Surrogate-model predictions.

## P-31m CdAs2O6(10-12) on Pnma TcP3(100)
ML-r2SCAN+rVV10 results
remark: this method failed a lab check
work of separation: 1.42 J/m²